Approximate values from a learned model for known or invented materials (not simulated directly).

- β-In0.25Al0.75GaO3/β-Ga1.25Al0.75O3 heterostructure, strained to β-Al0.75In0.5Ga0.75O3 (−201): an ML model of a dielectric-dependent hybrid+SOC (remark: this method failed a lab check) hole barrier from the first layer into the second 0.11 eV
- β-Al1.25In0.5Ga0.25O3/β-In0.5Al0.5GaO3 heterostructure, strained to β-Ga2O3 (010): an ML model of a dielectric-dependent hybrid+SOC (remark: this method failed a lab check) hole barrier from the first layer into the second -0.35 eV
- LaLu0.25Ga0.75O3/Pb0.5Ba0.5SnO3 heterostructure, strained to Ca0.5Pb0.5HfO3 (001): an ML model of a dielectric-dependent hybrid+SOC (remark: this method failed a lab check) hole barrier from the first layer into the second 0.21 eV
- SrTiO3/Ba0.5Sr0.5Zr0.25Sn0.75O3 heterostructure, strained to SrTiO3 (001): an ML model of a dielectric-dependent hybrid+SOC (remark: this method failed a lab check) hole barrier from the first layer into the second 0.95 eV
- LaGaO3/La0.5Bi0.5Al0.25Sc0.75O3 heterostructure, strained to PbSnO3 (001): an ML model of a dielectric-dependent hybrid+SOC (remark: this method failed a lab check) hole barrier from the first layer into the second -0.62 eV
- SrTi0.75Zr0.25O3/Y0.5La0.5ScO3 heterostructure, strained to BaSnO3 (001): an ML model of a dielectric-dependent hybrid+SOC (remark: this method failed a lab check) hole barrier from the first layer into the second 0.23 eV
- Ag0.5K0.5TaO3/Pb0.5Sr0.5ZrO3 heterostructure, strained to BaHf0.75Ti0.25O3 (001): an ML model of a dielectric-dependent hybrid+SOC (remark: this method failed a lab check) hole barrier from the first layer into the second -0.63 eV
- PbSn0.25Zr0.75O3/Sr0.5Ba0.5ZrO3 heterostructure, strained to PbZr0.75Sn0.25O3 (001): an ML model of a dielectric-dependent hybrid+SOC (remark: this method failed a lab check) hole barrier from the first layer into the second 1.08 eV